1. In2 K2 O16 S6 (P-1, No. 2): ML-DFT-r2SCAN conduction-band effective mass 1.91 mₑ
2. Ca8PbSn3O16 (P2/m): ML-DFT-r2SCAN conduction-band effective mass 0.51 mₑ
3. Ba6 Ca3 Mo4 N16 Sr3 (P-1, No. 2): ML-DFT-r2SCAN conduction-band effective mass 1.37 mₑ
4. Cs3Tl3PbO8 (R-3m): ML-DFT-r2SCAN conduction-band effective mass 0.36 mₑ
5. C12H14AgF6N6Sb (C2/c, No. 15): ML-r2SCAN+rVV10 conduction-band effective mass 4.8 mₑ
6. NpS2Cl2 (Cmmm): ML-r2SCAN+rVV10 conduction-band effective mass 6.9 mₑ
7. Ra2BiNbO6 (C2/m): ML-DFT-r2SCAN conduction-band effective mass 0.62 mₑ
8. C21H16ClPO (I4/mmm): ML-r2SCAN+rVV10 conduction-band effective mass 5.4 mₑ
9. C3H7CdCl2NS2 (Pna2_1, No. 33): ML-r2SCAN+rVV10 conduction-band effective mass 2.9 mₑ
10. Ca3 Hg2 O7 (Amm2, No. 38): ML-r2SCAN+rVV10 conduction-band effective mass 1.37 mₑ
11. HgCd2BeTe4 (I-42m): ML-r2SCAN+rVV10 conduction-band effective mass 0.112 mₑ
12. C7 Cl2 F14 O3 (Pmn2_1, No. 31): ML-r2SCAN+rVV10 conduction-band effective mass 9.1 mₑ
13. lead metasilicate (PbSiO3) (C2/c, No. 15): ML-r2SCAN+rVV10 conduction-band effective mass 0.79 mₑ
14. Cl2 Fr2 I4 Po1 (I4/mmm, No. 139): ML-r2SCAN+rVV10 conduction-band effective mass 0.43 mₑ
15. K2PbSnBr2Cl4 (P21/c): ML-r2SCAN+rVV10 conduction-band effective mass 0.51 mₑ
16. Ba16O15Se (Im-3m): ML-DFT-r2SCAN conduction-band effective mass 0.58 mₑ